Estimates, from a fitted model

ML-estimated bandgap [electronvolts]:
CsMgC2N3 | 4.6
FeGeSe3 | 1.2
KYb(TeO3)2 | 3.1
KZn4As3 | 0.9
Y4InSbS9 | 2.0
Sr3Hf2Zr3As6S28 | 1.9
Cs2Sn0.25Pb0.75Br3Cl3 | 2.6
Cd3As1.1P0.9 | 0.19